Surrogate-model predictions

Crystal, Symmetry, System, Method, Remark, Result
rhombohedral LaAlO3, -, K on the Al site next to a Sr_La substitution, surrogate HSE06, -, binding energy for K_Al(-1) + Sr_La(-1) → K_Al–Sr_La(-2) 0.13 eV
"hafnon, HfSiO4", -, Se at a site normally held by O directly beside Br at a site normally held by O, ML-HSE06, -, binding energy of the -3 complex 0.2 eV
zinc-blende GaAs, -, Te replacing an As atom paired with an As_i interstitial, surrogate HSE06, -, pair binding energy (Te_As(+1) + As_i(0) → Te_As–As_i(+1)) 0.04 eV
SiC, P63mc, "K on the Si site paired with a Si vacancy, q = -1, 4H", ML-predicted r2SCAN, -, migration barrier 3.99 eV
2H-WSe2, P63/mmc, complex of Al replacing a W atom and Si replacing a Se atom, estimated HSE06, -, binding energy of the complex formed via Al_W(-1) + Si_Se(-1) → Al_W–Si_Se(-2) 0.12 eV
wurtzite GaN, P63mc, Si_N-F_i complex, ML-HSE06, shallow levels aren't counted, transition level above valence band (+4/+2) 0.52 eV
monoclinic HfO2, -, substitutional sodium on the hafnium sublattice paired with a tungsten atom occupying a hafnium site, ML-estimated HSE06, shallow levels aren't counted, -1/-2 thermodynamic level below the CBM 2.09 eV
zinc-blende InP, F-43m, Cd on In's site next to Si on P's site, ML-estimated HSE06, shallow levels aren't counted, ε(0/-1) − E_V 0.18 eV
diamond cubic Si, Fd-3m, nearest-neighbour pair of Zn occupying one Si site and the Ag-on-Si substitution, surrogate HSE06, -, energy released by the reaction Ag_Si(+1) + Zn_Si(0) → Ag_Si–Zn_Si(+1) 1.73 eV
monoclinic ZrO2, -, Mg_Zr-Mo_Zr complex, ML-HSE06, shallow levels aren't counted, 0/-1 level relative to the VBM 3.18 eV
bulk 2H-MoS2, -, nearest-neighbour pair of Zn on the Mo sublattice and one C atom in place of a host S atom, surrogate HSE06, shallow levels aren't counted, ε(-1/-2) referenced to the valence band edge 0.86 eV
wurtzite AlN, -, complex of Re at an Al site and Zr substituting for Al, ML-HSE06, shallow levels aren't counted, "+1/0 level, VBM-referenced 3.83 eV"
C, Fd-3m, nearest-neighbour pair of the B_C substitutional defect and In at a site normally held by C, surrogate HSE06, shallow levels aren't counted, ε(0/-1) − E_V 2.51 eV
CdTe, F-43m, "Hf migration by the vacancy mechanism, zinc-blende, on Cd's site, paired with a vacancy of Cd, charge -2", ML-r2SCAN, -, activation energy for migration 1.5 eV
bulk hexagonal BN, -, Cl_i defect immediately neighbouring the Cl-on-N substitution, surrogate HSE06, shallow levels aren't counted, 0/-1 charge-state transition energy above the VBM 4.92 eV
CaF2, Fm-3m, "interstitially diffusing Te carrying total charge -2, fluorite-type", ML-predicted r2SCAN, -, rate-limiting migration barrier 1.18 eV
bixbyite In2O3, -, Ti at an In site beside substitutional S on the O sublattice, estimated HSE06, -, stabilization energy of the pair in S_O(0) + Ti_In(+1) → S_O–Ti_In(+1) 0.05 eV
α-Al2O3, -, empty Al lattice site and an empty Al lattice site on neighbouring sites, ML-HSE06, -, fixed-charge binding energy for v_Al(-2) + v_Al(-1) → v_Al–v_Al(-3) 0.58 eV
α-quartz SiO2, P3221, zinc in place of one silicon atom beside nitrogen at an oxygen site, ML-predicted HSE06, shallow levels aren't counted, ε(+1/0) above the valence band maximum 1.9 eV
β-Ga2O3, -, Fe at a site normally held by Ga and C occupying one Ga site side by side, estimated HSE06, -, binding energy with pair and constituents neutral 1.13 eV
quartz-type GeO2, -, one Be atom in place of a host Ge atom next to In substituting for Ge, ML-HSE06, -, reaction energy gain for Be_Ge(-1) + In_Ge(-1) → Be_Ge–In_Ge(-2) -0.13 eV
"Hf0.5Zr0.5O2 in hafnia's polar orthorhombic form, with Hf and Zr in alternate (001) planes", -, Hf in place of one Zr atom paired with a missing O atom, surrogate HSE06, shallow levels aren't counted, transition level for -3/-4 relative to the VBM 5.54 eV
BAs, F-43m, "yttrium migration by the vacancy mechanism, zinc-blende, on B's site, paired with a vacancy of B, charge +3", estimated r2SCAN, -, migration barrier 3.84 eV
cubic Y2O3, -, interstitial O and one Be atom in place of a host Y atom side by side, ML-estimated HSE06, -, binding energy of the -3 complex -0.31 eV
diamond-cubic Ge, Fd-3m, C_Ge-Ni_i pair, ML-predicted HSE06, -, complex binding energy for total charge 0 0.21 eV